Machine-learning estimates, not calculations

4H-SiC, Be–Sb defect pair (Be_C–Sb_Si); estimated HSE06; binding energy (positive if they attract) (Fermi level at the valence band's top): 0.63 eV
monoclinic Ga2O3, Fe–F defect pair (Fe_Ga–F_i); ML-predicted HSE06; binding energy (positive if they attract) (between neutral defects): 0.28 eV
beta-Si3N4, vacancy–O defect pair (V_N–O_i); surrogate HSE06; binding energy (positive if they attract) (v_N(+1) + O_i(-2) → v_N–O_i(-1)): 4.12 eV
zinc-blende CdTe [F-43m], Al on Cd's site next to I on Te's site; estimated HSE06; binding energy (positive if they attract) (Fermi level at the valence band's top): -0.35 eV
α-SnO [P4/nmm], C on O's site next to Sc on Sn's site; ML-estimated HSE06; binding energy (positive if they attract) (C_O(+4) + Sc_Sn(-1) + h⁺ → C_O–Sc_Sn(+4)): 1.85 eV
rutile (TiO2), F–P defect pair (F_O–P_O); estimated HSE06; binding energy (positive if they attract) (F_O(+1) + P_O(+5) → F_O–P_O(+6)): 0.06 eV
monoclinic HfO2 [#14], Ba–N defect pair (Ba_Hf–N_i); ML-estimated HSE06; binding energy (positive if they attract) (Ba_Hf(-2) + N_i(-1) → Ba_Hf–N_i(-3)): 0.1 eV
monoclinic ZrO2 [P21/c], Na on Zr's site next to Y on Zr's site; surrogate HSE06; binding energy (positive if they attract) (Na_Zr(+1) + Y_Zr(-1) → Na_Zr–Y_Zr(0)): 0.59 eV